Estimates, from a fitted model

For each compound: ML-estimated rigidity modulus [GPa]; ML-estimated highest phonon frequency [cm-1]
Bi2Si2O7: 44.0 1047
Sr0.001Ca0.003Mn0.976Fe0.011CO3: 47.1 1440
YEu2TaO6: 68 709
Nb3.87Ge0.13: 37.6 232
ZnBMo: 119 643
TiRu2C: 163 430
Bi2BS: 19.3 653
SnTi: 52 272
RbBaF3 (Pm-3m, #221): 17.7 282
Si0.25Sn0.75: 27.7 335
Rb2VF7: 8.8 729
BaCoC2 (Amm2): 35.2 1388
CrGe2: 85 268
Cd0.2Pb0.8F2: 23.6 367